Estimates for ideal, clean interfaces

At the ML-estimated r2SCAN+rVV10 level, CaCu5-type YCo₅ (101̄0) grown on cubic TbHg (110) shows a work of separation per unit area of 3.3 J/m2.
According to ML-estimated r2SCAN+rVV10, hexagonal LiPd (0001) grown on orthorhombic SrCaSi (001) (remark: this method failed a lab check: work of separation) has a work of separation per unit area of 2.2 J/m2.
At the ML-estimated r2SCAN+rVV10 level, Cmcm Pd3Te2(010) on P4/mmm MnIr(112) shows a work of separation per unit area of 3 J/m2.
At the ML-estimated r2SCAN+rVV10 level, CsCl-type NdCd (110) grown on orthorhombic Nb₂C (100) shows a work of separation per unit area of 2.9 J/m2.
At the ML-estimated r2SCAN+rVV10 level, tetragonal Mo₃B₂ (110) grown on orthorhombic BaCeO₃ (001) (remark: this method failed a lab check: work of separation) shows a work of separation per unit area of 2.6 J/m2.
At the ML-estimated r2SCAN+rVV10 level, Fm-3m AgBr(100) on Fm-3m SnTe(100) shows a work of separation per unit area of 0.5 J/m2.
According to ML-estimated r2SCAN+rVV10, L21 Co₂FeAl (111) grown on rhombohedral CuInO₂ (011̄2) (remark: this method failed a lab check: work of separation) has a work of separation per unit area of 2 J/m2.
According to ML-estimated r2SCAN+rVV10, Nb(110) on TiSi(001) (FeB structure) (remark: this method has passed no lab check, and failed one on pairs that react) has an interface separation energy of 3.7 J/m2.
At the ML-estimated r2SCAN+rVV10 level, cubic C (111) grown on tetragonal HgCdTe₂ (100) [zincblende (110)] shows a work of separation per unit area of 1.4 J/m2.
According to ML-estimated r2SCAN+rVV10, orthorhombic Co₂Si (001) grown on rhombohedral GeTe (112̄0) (remark: this method failed a lab check: work of separation) has a work of separation per unit area of 2.2 J/m2.
According to ML-estimated r2SCAN+rVV10, Sb (0001)/Ti-terminated Ti₃AlC₂ (0001) (remark: this method has passed no lab check, and failed one on pairs that react) has an interface separation energy of 2.2 J/m2.
According to ML-estimated r2SCAN+rVV10, Ta(110) on YSi(010) (CrB structure) (remark: this method has passed no lab check, and failed one on pairs that react) has an interface separation energy of 2.5 J/m2.
At the ML-estimated r2SCAN+rVV10 level, fcc Al (110) grown on rutile CoF₂ (110) (remark: this method failed a lab check: work of separation) shows a work of separation per unit area of 1.1 J/m2.
According to ML-estimated r2SCAN+rVV10, cubic ZrN (100) grown on tetragonal ZnF₂ (100) (remark: this method failed a lab check: work of separation) has a work of separation per unit area of 1.9 J/m2.
At the ML-estimated r2SCAN+rVV10 level, orthorhombic YGe (001) grown on hexagonal WS₂ (0001) (remark: this method failed a lab check: work of separation) shows a work of separation per unit area of 0.8 J/m2.
At the ML-estimated r2SCAN+rVV10 level, CsCl-type NdCd (100) grown on perovskite NdRhO₃ (100) (remark: this method failed a lab check: work of separation) shows a work of separation per unit area of 4.7 J/m2.